{"compound": "Na6LaSbO4", "space_group": "Pnma", "method": "ML-r²SCAN", "effective mass of holes [m_0]": 2.11}
{"compound": "RbCrF₆", "space_group": "R3̄", "method": "ML-r2SCAN+U", "effective mass of holes [m_0]": 16.9}
{"compound": "CsAg₄F₇", "space_group": "P1", "method": "ML-r²SCAN", "effective mass of holes [m_0]": 7.4}
{"compound": "C16H11N2TeP", "space_group": "P-1", "method": "ML-r2SCAN+rVV10", "effective mass of holes [m_0]": 7.3}
{"compound": "Cs₂PaAsIrCl₅O₅", "space_group": "P2₁/c", "method": "ML-r2SCAN+rVV10", "effective mass of holes [m_0]": 11.6}
{"compound": "Li₂SBr₆", "space_group": "Fm3̄m", "method": "ML-r2SCAN+rVV10", "effective mass of holes [m_0]": 1.50}
{"compound": "KPbDyCl6", "space_group": "P312", "method": "ML-r2SCAN+rVV10", "effective mass of holes [m_0]": 7.2}
{"compound": "MnV₂H₁₅C₁₁O₃", "space_group": "Cc", "method": "ML-r2SCAN+rVV10", "effective mass of holes [m_0]": 28.3}
{"compound": "Li₄TlI₅", "space_group": "I4", "method": "ML-r2SCAN+rVV10", "effective mass of holes [m_0]": 0.91}
{"compound": "La₂BaO₄", "space_group": "C2/m", "method": "ML-r²SCAN", "effective mass of holes [m_0]": 3.17}
{"compound": "C₁₂H₁₀Co₂O₁₁S₂", "space_group": "C2/c", "method": "ML-r2SCAN+rVV10", "effective mass of holes [m_0]": 11.5}
{"compound": "Fe₂MoAs₂H₆NO₉", "space_group": "I4̄", "method": "ML-r2SCAN+U+rVV10", "effective mass of holes [m_0]": 15.6}